Estimates, from a fitted model

Columns: ML-estimated thermal conductivity [W/(cm K)]; ML-estimated bulk modulus B [GPa]; ML-estimated Debye temperature Θ_D [K]; ML-estimated atomic volume [Å³/atom]; ML-estimated formation enthalpy [eV/atom]
Si2.99Ge0.01N3.71O0.22: 0.340 230 939 11.1 -1.3
Cd0.35Sr0.65O: 0.0290 101 389 15.5 -2.5
Cs3Ga2I15Li6: 0.00425 11.2 115 38 -1.3
HO2V: 0.082 131 592 8.7 -2.0
SrIn4Pb2TeS8: 0.0063 46.5 218 25 -0.9
LiS2Sm: 0.0214 49.5 309 21 -2.1
La0.54Ce0.46Sn3: 0.188 55 206 27 -0.62
BiCdLi: 0.0251 39.4 186 26 -0.31
NaAg2N: 0.0220 58 219 16.8 0.17
BaAs2Ag6Ga2Se10: 0.00265 41.0 180 25 -0.49
N4Na8Ti: 0.0284 52 433 15.7 -0.44
FH11Nb6O2: 0.130 121 420 8.8 -0.74
BaGeIn2S6: 0.0082 38.2 237 25 -1.1
CsHo2Te5Tl3: 0.0054 23.3 132 36 -1.0
S6Si2Sr3 (space group P-31c, no. 163): 0.0161 43.7 278 24 -1.8
ClGeS6Sm3: 0.0094 60 275 23 -1.9
magnesium germanium diarsenide: 0.084 63 296 24 -0.34
AlCrSe3 (space group Pnma, no. 62): 0.0230 34.9 237 23 -0.9
Ni0.8Pd0.2VMn2: 0.148 132 392 13.0 -0.20
Cd2MgTe4Zn: 0.0192 41.6 180 32 -0.64
HoMg2Sb2: 0.0317 46.4 263 27 -0.77
NaO6P2Sb: 0.0197 34.5 323 14.6 -2.2
CaZnGeO4: 0.0288 88 367 13.6 -2.4
GdO6RbSi2: 0.0202 67 393 14.9 -3.3
Zn3EuSi2: 0.106 65 327 18.7 -0.38
Cr0.15S2.85N2O14: 0.0265 13.5 260 14.1 -0.9
Nb2Co0.94Ni0.06O6: 0.0243 170 497 11.3 -2.5
Cd0.46Mn0.54Te: 0.0199 37.1 159 32 -0.49
Ho1.9Ni0.1O3: 0.054 157 406 14.4 -3.8
CaH6C2S2O6: 0.0129 23.4 308 11.5 -1.2
Al2Ba5CaP3Sb6: 0.0082 39.5 225 32 -1.0
Ca2Ge0.3Si0.7: 0.0127 39.6 344 28 -0.60